Machine-learning estimates, not calculations

ML-estimated r²SCAN+rVV10 gives rhombohedral PdCoO2(0001) grown on trigonal CaMg2As2(0001) (remark: this method failed a lab check: work of separation) a work of separation of 2.6 J/m². ML-estimated r²SCAN+rVV10 predicts that rhombohedral Ti8C5(0001) grown on cubic MgAu(111) has a work of separation of 3.2 J/m². ML-estimated r²SCAN+rVV10 gives Imma MgB7(001) on R-3m Ba3Nb2O8(0001) a work of separation of 1.1 J/m². ML-estimated r²SCAN+rVV10 predicts that P6/mmm NdGa2(10-11) on Pnma SrCO3(001) (remark: this method failed a lab check: work of separation) has a work of separation of 0.8 J/m². ML-estimated r²SCAN+rVV10 predicts that cubic SnF3(110) grown on monoclinic HfS3(001) has a work of separation of 0.1 J/m². ML-estimated r²SCAN+rVV10 predicts that tetragonal FePt(100) grown on cubic LiCl(100) (remark: this method failed a lab check: work of separation) has a work of separation of 0.9 J/m². ML-estimated r²SCAN+rVV10 predicts that hexagonal Zr(0001) grown on cubic V3Sn(111) has a work of separation of 4 J/m². ML-estimated r²SCAN+rVV10 predicts that P63mc AlN(0001)A on Fm-3m Rb2TeCl6(111) has a work of separation of 0.5 J/m².